Machine-learning estimates, not calculations

1. sapphire (Al2O3), complex formed by the sodium interstitial and a substitutional carbon impurity at the oxygen site: ML-predicted hybrid DFT (HSE06) (remark: shallow levels aren't counted) acceptor ionization energy (0/-1) 4.69 eV
2. monoclinic HfO2 [P21/c], Ti on Hf's site next to interstitial Mn: ML-hybrid DFT (HSE06) (remark: shallow levels aren't counted) (+3/+2) CTL above the VBM 2.15 eV
3. HfZrO4 [Pc], Y on Hf's site next to a vacancy of Zr, an ordered alloy: ML-predicted hybrid DFT (HSE06) (remark: shallow levels aren't counted) (-1/-2) CTL above the VBM 1.85 eV
4. 4H-SiC, complex formed by a substitutional zinc impurity at the carbon site and a substitutional boron impurity at the carbon site: ML-hybrid DFT (HSE06) (remark: shallow levels aren't counted) acceptor ionization energy (0/-1) 1.15 eV